# A fitted model's guesses

When Pt12Pd8Sr4Ba3 (P2) is calculated with ML-r²SCAN, the product of resistivity and mean free path is 24.0 ×10⁻¹⁶ Ω m².
When AgMn3Zr4 (P2/m) is calculated with ML-r²SCAN, the product of resistivity and mean free path is 19.4 ×10⁻¹⁶ Ω m².
We ran ML-r²SCAN on Ni7Cu3 (C2/m) and found that its product of resistivity and mean free path is 7.7 ×10⁻¹⁶ Ω m².
We ran ML-r²SCAN on Tm4CSb2S (P-3m1) and found that its product of resistivity and mean free path is 36.9 ×10⁻¹⁶ Ω m².
When AlSn2Se (Cmcm) is calculated with ML-r²SCAN+rVV10, the product of resistivity and mean free path is 25.8 ×10⁻¹⁶ Ω m².
We ran ML-r²SCAN on AlPt9Zn2 (P4/mmm) and found that its product of resistivity and mean free path is 8.4 ×10⁻¹⁶ Ω m².
When NiCo3GaHfC2 (P1) is calculated with ML-r²SCAN, the product of resistivity and mean free path is 39.3 ×10⁻¹⁶ Ω m².
When PtPdHf (Fmmm) is calculated with ML-r²SCAN, the product of resistivity and mean free path is 15.7 ×10⁻¹⁶ Ω m².
We ran ML-r²SCAN on PdNiZr2 (P-6) and found that its product of resistivity and mean free path is 17.7 ×10⁻¹⁶ Ω m².
We ran ML-r²SCAN on Rh5TiZn4 (P4/mmm) and found that its product of resistivity and mean free path is 12.6 ×10⁻¹⁶ Ω m².
When AgPd5La2 (I4mm) is calculated with ML-r²SCAN, the product of resistivity and mean free path is 27.3 ×10⁻¹⁶ Ω m².
When Mg2Nb3Ni12Ge3Pt12 (I-4m2) is calculated with ML-r²SCAN, the product of resistivity and mean free path is 26.4 ×10⁻¹⁶ Ω m².